Surrogate-model predictions

Compound & Functional & Remark & Work per unit area to separate the interface into two free surfaces [J/m²] \\
\hline
orthorhombic Ir$_{3}$Si$_{4}$(100)/cubic lithium bromide (110) interface & ML-predicted r2SCAN+rVV10 & this method failed a lab check: work of separation & 0.5 \\
Fm-3m Ni(100) on R-3c Ba3W2O9(01-12) & ML-predicted r2SCAN+rVV10 & this method failed a lab check: work of separation & 0.95 \\
Cmcm CaAg(010) on I4/mmm NbGa3(112) & ML-predicted r2SCAN+rVV10 & - & 1.71 \\
orthorhombic copper diselenide (010)/pyrochlore bismuth ruthenate (100) interface & ML-predicted r2SCAN+rVV10 & - & 0.74 \\